Estimates, from a fitted model

ML-estimated unit-cell parameter c [Angstrom]
RbHI2Br12 (space group I4/mcm, tetragonal) = 14.4
NiPrPO (space group P4/nmm, tetragonal) = 8.7
TlSi (space group P4/mmm, tetragonal) = 6.0
Mo15Al2Se19 (space group R-3c, rhombohedral) = 14.0
Gd1.5Nd0.5SeO2 (space group P-3m1, trigonal) = 8.3
Ca6P5 (space group R-3c, rhombohedral) = 12.0
CuS3I (space group R-3m, rhombohedral) = 14.5
ZnTm2O4 (space group I4/mmm, tetragonal) = 17.7
DyTeSc (space group P6_3mc, hexagonal) = 10.0
La0.7Pb0.3AlO3 (space group R-3c, rhombohedral) = 13.7
Al2CoPd5 (space group I4/mmm) = 9.5
KGaS2 (potassium gallium disulfide) (space group R-3m, rhombohedral) = 10.8
Ti0.1Sn0.9S2 (space group P42/mnm) = 8.6
Ba5NPb3 (space group P6_3/mcm, hexagonal) = 12.0
Cr4RbF13 (space group I4/m, tetragonal) = 8.1
Cr2Na14N8O (space group P-3, trigonal) = 7.1
ThCr2Si2-type ScCo2Si2 = 9.5
Rb2TeMo3O12 (space group P6_3, hexagonal) = 11.3
GdPPt3 (space group P4/nmm) = 6.0
LuZnAs0.85P0.15O (space group R-3m, rhombohedral) = 21.6
HoLi5S (space group P4/mmm, tetragonal) = 10.2
NdLa2Ga2 (space group I4/mmm) = 11.7
Hf0.9Si0.1O2 (space group P3121) = 7.9
Sr2FeCl1.35O2.65 (space group I4/mmm, tetragonal) = 15.8
ClLi3O4W (space group P4/nmm) = 4.84
MoTaAs (space group P4/nmm, tetragonal) = 5.1
SnGe2W5 (space group I4/mcm, tetragonal) = 5.8
Fe4HfSi8 (space group I4/mmm, tetragonal) = 9.2
Ce2Co2Sn (space group P4/mbm) = 4.75
Ga2RbTe2 (space group I4/mmm, tetragonal) = 16.6
YGa1.77Al0.23 (space group P6/mmm, hexagonal) = 4.86
MoNa4K2Se6 (space group P-3m1, trigonal) = 10.5